Estimates, from a fitted model

Columns: ML-estimated C11 [GPa]; ML-estimated thermal conductivity k [W/mK]
Fe1.173Y0.782P0.027O3, 263 5.7
Ca4Br6O, 52 1.03
gold palladium telluride (Au0.41Pd0.59Te2), 109 9.9
zirconium hafnium carbide (Zr0.75Hf0.25C0.94), 471 31.4
RbIn3, 40.6 1.24
Fe0.89Mn0.11Pt, 311 44.5
rubidium bismuth silver chloride (Rb2BiAgCl6), 43.1 0.433
Ta0.23W0.77, 471 112
La-Cu compound LaCu, 65 20.1
trigonal Na2GeH6 (P321), 30.4 2.08
K3MnNiF7, 110 2.21
potassium cesium fluoride (K0.99Cs0.01F), 64 5.4
hafnium yttrium oxide (Hf0.9Y0.1O1.909), 384 3.21
CsKCl2, 37.9 1.38
rhenium nitride (Re3N7), 346 39.9
yttrium hafnium oxide (Y0.2Hf0.8O1.909), 357 2.14